Machine-learning estimates (not first-principles results):

Calculations on CaNd6Sc3Pb2O18 (P1) with ML-DFT (r2SCAN) (remark: 4f moments left out) yield a net magnetic moment of 0.000 μB per atom.

Calculations on Sc5Fe4Ag (C2) with ML-DFT (r2SCAN) yield a volume of 17.7 Å³ per atom.

Calculations on Ce$_6$Cu$_2$O$_{16}$Ti (Fddd, #70) with ML-r2SCAN+U yield a largest atomic moment of 0.69 μB.

With ML-DFT (r2SCAN), we obtain for Al$_4$FePd$_3$Sr$_2$ (P$\bar{4}$m2, #115) a cohesive energy of 4.06 eV/atom.

With ML-DFT (r2SCAN), we obtain for Pt$_2$Sr$_5$Zn$_5$ (C2/m, #12) a resistivity times mean free path along worst axis of 28.0 ×10⁻¹⁶ Ω m².

With ML-DFT (r2SCAN), we obtain for AuSb$_2$Si$_2$Zn$_8$Zr$_8$ (P31m, #157) a mean interband ε2 from 800 to 2500 nm of 31.8.

Calculations on AlBIn$_2$O$_6$ (P$\bar{1}$, #2) with ML-r2SCAN+rVV10 shifted to the HSE06 gap yield an onset of direct absorption at 1 per μm of 4.55 eV.

Calculations on BiCo$_2$ (P$\bar{3}$m1, #164) with ML-DFT (r2SCAN) yield a volume of 18.6 Å³ per atom.

Calculations on GaHf$_2$Nb$_2$ (F$\bar{4}$3m, #216) with ML-DFT (r2SCAN) yield a sunlight absorbed by an opaque piece of 39.0 %.

Calculations on SrRu2Al9 (P6/mmm) with ML-DFT (r2SCAN) yield a daylight through a 10 nm film of 17.1 %.

Calculations on O$_5$SrZr$_2$ (P2$_1$/c, #14) (absolute temperature 300 K) with ML-DFT (r2SCAN) yield a heat capacity weighted anharmonic linewidth percent of frequency of 3.41.

With ML-DFT (r2SCAN), we obtain for As$_6$Nb$_{10}$Sc$_6$Zn$_3$ (Cmm2, #35) a states at Fermi level with spin-orbit coupling of 0.557 per eV per atom.

With ML-r2SCAN+rVV10 shifted to the HSE06 gap, we obtain for C24Li12F4O8S8 (C2/m) an onset of direct absorption at 1 per μm of 2.43 eV.

With ML-DFT (r2SCAN), we obtain for CoFe$_4$H (P4/mmm, #123) a reflectance (550 nm) of 53.2 %.

With ML-DFT (r2SCAN), we obtain for Er$_2$InRu$_2$ (Immm, #71) (remark: 4f moments left out) a largest atomic moment of 0.309 μB.

Calculations on BiGeBr8 (P21/m) with ML-r2SCAN+rVV10 yield a net magnetic moment of 0.000 μB per atom.